Output of a DFT surrogate for possibly hypothetical materials (not simulated directly):

1. PtSn on CdS(000-1): ML-r2SCAN with HSE06 band edges (remark: this method failed a lab check) electron injection barrier 0.4 eV
2. Hf₂Pd/AlGaSb₂(110) interface: ML-r2SCAN with HSE06 band edges (remark: this method failed a lab check) electron injection barrier 0.3 eV
3. MoN/O-terminated diamond(111) interface: ML-r2SCAN with HSE06 band edges (remark: this method failed a lab check) electron injection barrier 3.3 eV
4. VAu2 on ZnS(001): ML-r2SCAN with HSE06 band edges (remark: this method failed a lab check) electron injection barrier 1.4 eV
5. Ti₃Ir/4H-SiC(000-1) interface: ML-r2SCAN with HSE06 band edges (remark: this method failed a lab check) electron injection barrier 1.1 eV
6. MgRh/β-Ga₂O₃(100) interface: ML-r2SCAN with HSE06 band edges (remark: this method failed a lab check) electron injection barrier 0.2 eV
7. V₃Rh/AlP(110) interface: ML-r2SCAN with HSE06 band edges (remark: this method failed a lab check) electron injection barrier 0.7 eV
8. YIr₂/β-Ga₂O₃(001) interface: ML-r2SCAN with HSE06 band edges (remark: this method failed a lab check) electron injection barrier 0.2 eV